Surrogate-model predictions

1. film of trigonal Sb2Te (0001) on TaN (11-20) (P-6m2): ML-r2SCAN+rVV10 W_sep 1.82 J/m^2
2. film of monoclinic Ta2Se3 (10-1) on orthorhombic ScGe2 (021): ML-r2SCAN+rVV10 W_sep 0.59 J/m^2
3. Cmcm VB(010) on Cmcm Nb2B3(010): ML-r2SCAN+rVV10 W_sep 5.86 J/m^2
4. olivine-structured BeAl2O4 (101)–Ru (0001) interface: ML-r2SCAN+rVV10 (remark: this method failed a lab check: a work of adhesion's change between two substrates) W_sep 1.48 J/m^2
5. film of hexagonal Pt2Si3 (0001) on tetragonal CdAs2 (100): ML-r2SCAN+rVV10 (remark: this method failed a lab check: work of separation) W_sep 1.05 J/m^2
6. film of delafossite PtCoO2 (0001) on face-centered cubic Rh (110): ML-r2SCAN+rVV10 W_sep 5.31 J/m^2
7. film of hexagonal Ho (10-10) on hexagonal CaAgP (10-10): ML-r2SCAN+rVV10 (remark: this method failed a lab check: work of separation) W_sep 2.64 J/m^2
8. Pnma Sr2Ge(100) on I41/amd ThSiO4(110): ML-r2SCAN+rVV10 W_sep 0.93 J/m^2
9. film of monoclinic NdS2 (100) on rhombohedral Ba2NF (10-14): ML-r2SCAN+rVV10 W_sep 1.11 J/m^2
10. film of orthorhombic ZrSi (111) on hexagonal Mg (10-10): ML-r2SCAN+rVV10 W_sep 1.69 J/m^2
11. P-43m Cu3VSe4(110) on I-42d CuGaSe2(110): ML-r2SCAN+rVV10 W_sep 0.68 J/m^2
12. P63/mmc PtSn(10-10) on R-3m B(11-20): ML-r2SCAN+rVV10 (remark: this method failed a lab check: work of separation) W_sep 2.12 J/m^2
13. film of hexagonal Mn5Ge3 (10-10) on γ-Ni (110): ML-r2SCAN+rVV10 W_sep 3.51 J/m^2
14. film of rhombohedral Y2C (10-14) on MgCu2-type YPt2 (110): ML-r2SCAN+rVV10 W_sep 3.21 J/m^2
15. film of orthorhombic CaSO4 (010) on NaCl-type TbN (100): ML-r2SCAN+rVV10 W_sep 0.72 J/m^2
16. Fd-3m LaMg2(111) on P-3m1 MgO2H2(0001): ML-r2SCAN+rVV10 (remark: this method failed a lab check: work of separation) W_sep 0.64 J/m^2
17. film of CrB-type NiB (010) on face-centered cubic Pb (100): ML-r2SCAN+rVV10 W_sep 1.7 J/m^2
18. film of hexagonal NbAu2 (10-10) on tetragonal Ag2BaGeS4 (110): ML-r2SCAN+rVV10 (remark: this method failed a lab check: work of separation) W_sep 2.19 J/m^2
19. film of orthorhombic Hf3AlN (021) on monoclinic In6S7 (001): ML-r2SCAN+rVV10 (remark: this method failed a lab check: work of separation) W_sep 2.5 J/m^2
20. film of cubic NaCl (100) on tetragonal La2O2Te (102): ML-r2SCAN+rVV10 W_sep 0.61 J/m^2
21. film of TiO2 (101) (P42/mnm) on hexagonal WSe2 (0001): ML-r2SCAN+rVV10 W_sep 0.34 J/m^2
22. film of inverse perovskite Ti3InN (100) on B2 TbZn (110): ML-r2SCAN+rVV10 W_sep 2.79 J/m^2
23. I4/mmm Pt2Si(101) on Fm-3m Ag(111): ML-r2SCAN+rVV10 W_sep 2.38 J/m^2
24. film of L12 Ni3Si (110) on tetragonal Ni2B (211): ML-r2SCAN+rVV10 W_sep 4.4 J/m^2